ML estimates for materials that may not exist (not calculations).

## SrHf₀.₅Ti₀.₅O₃/CaSnO₃ interface, strained to KTaO₃ (001)
an ML model of a dielectric-dependent hybrid + spin-orbit coupling results
remark: this method failed a lab check
CBO (second layer relative to the first layer): -0.47 eV

## Na(110)/Ca₂Ge(001)
ML-r2SCAN+rVV10 with HSE06 band edges results
remark: this method failed a lab check
electron Schottky barrier: 0.47 eV

## S₁₉H₁₆N₂ (P-1, no. 2)
ML-r2SCAN+rVV10 results
electron effective mass m*: 4.1 m_e

## a-Be₀.₆Hf₀.₄O₁.₄ deposited on MoSe₂ monolayer
ML-r2SCAN with hybrid band edges results
remark: a learned potential made the glass; this method failed a lab check
conduction band offset (insulator relative to the semiconductor): 2.55 eV

## Ni₂P₂O₇ (C2/m, no. 12)
ML-HSE06 results
electronic part of the relative permittivity (εel): 3.11

## K₃RbReIBr₇ (P-31c, no. 163)
ML-HSE06 results
predicted band gap: 3.01 eV

## LiDySc2P4O15 (C2/c)
ML-r²SCAN results
static εr: 9.3

## a-Y₂O₃-SiO₂-TiO₂-Sc₂O₃ (molar ratio 32.9:43.4:16.8:7)
ML-r²SCAN results
remark: a learned potential made the glass
predicted bandgap with tail states: 3.57 eV